Estimated by a model fitted to DFT

| Formula | Space group | System | Theory | Association energy (energy released on pairing) for neutral pair from neutral constituents [eV] |
|---|---|---|---|---|
| bixbyite indium oxide | Ia-3, No. 206 | Br_O-Ti_In | surrogate HSE06 | -0.3 |